amorphous Ba61Ge39 oxide / ML-r²SCAN with HSE06's shift (remark: a learned potential made the glass; this method failed a lab check) / predicted Tauc gap 4.6 eV
a-Al0.75Si0.25O0.3N0.89 / ML-r²SCAN with HSE06's shift (remark: a learned potential made the glass; this method failed a lab check) / predicted Tauc gap 4.3 eV
a-Si0.92Nb0.08O1.17N0.58 / ML-r²SCAN with HSE06's shift (remark: a learned potential made the glass; this method failed a lab check) / predicted Tauc gap 3.8 eV
amorphous Sb23Si3Te74 / ML-r²SCAN with HSE06's shift (remark: a learned potential made the glass; this method failed a lab check) / predicted Tauc gap 0.6 eV